Properties predicted by machine learning for possibly hypothetical materials (not simulated directly):

Crystal  Symmetry  Method  Remark  Result
ScCo9P4  #164  ML-hybrid DFT (HSE06)  -  estimated VBM–CBM gap 0.00 eV
Ga(010)/BiOI monolayer  -  ML-r2SCAN+rVV10 with HSE06 band edges  this method failed a lab check  n-type Schottky barrier height -0.36 eV
Ta4AlAsN2  #187  ML-DFT (r2SCAN)  -  elastic shear modulus 114 GPa
(NH4)4P4S8·2H2O  #55  ML-r2SCAN+rVV10  -  average electron effective mass 1.11 m0